Properties predicted by machine learning for real and hypothetical materials.

[ML-DFT (r2SCAN)] TiTa6Re5 (Cmmm): plasma energy = 4.87 eV